compound & space group & system & theory & remark & result \\
\hline
Pnma GeSe(100) on R-3m Sb2Te2Se(0001) & - & - & ML-r2SCAN+rVV10 with HSE06 band edges & - & valence band offset (GeSe relative to Sb₂Te₂Se) -0.10 eV \\
PSSe₃Y & P1̄ & substitutional titanium on the yttrium site (Ti_Y) & ML-DD-RSH-CAM & further charges may be stable & charge-state transition level (0/-) referenced to the VBM 1.90 eV \\
a-SiAlTaON (25.3 at.% Si, 5.9 at.% Al, 3.5 at.% Ta, 60.2 at.% O and 5.2 at.% N) & - & - & an ML model of a learned potential & - & density 2.88 g cm⁻³ \\
monoclinic Nb₂Se(100)/half-Heusler HoAuSn(100) stack & - & - & ML-r2SCAN+rVV10 & this method failed a lab check & work of separation 1.55 J m-2 \\
LaY3BiS5 & P4/nmm & - & ML-r2SCAN meta-GGA & - & formation energy -2.13 eV atom⁻¹ \\
I41md TaP(001) on I4/mmm Bi2O2Te(103) & - & - & ML-r2SCAN+rVV10 with HSE06 band edges & this method failed a lab check & n-type SBH -0.35 eV \\
C₁₈H₁₆BrNO₂ & P1̄ & - & ML-r2SCAN0 & without LO-TO splitting & top zone-centre optical mode 3230 1/cm \\
tetragonal TeO₂(101) with a tetragonal Hf₅Te₄(110) overlayer & - & - & ML-r2SCAN+rVV10 with HSE06 band edges & this method failed a lab check & n-type SBH 1.14 eV \\
TlSbO2 & Pbcm & - & ML-r2SCAN meta-GGA & - & static dielectric constant 20.5 \\
PbTh3O8 & P-62c & - & ML-r2SCAN meta-GGA & - & electron effective mass m* 0.72 m0 \\
In₆Ir₄Sr & I4̄2m & (110) slab & an ML model of the study of adsorption in HSE06+D4 (starting from r2SCAN+rVV10's structures) & - & HSE06-D4 adsorption energy of CO -2.52 eV \\
Fr4K2Sn3Hg3Se12 & R3m & - & ML-r2SCAN+rVV10 & - & G 8.6 GPa \\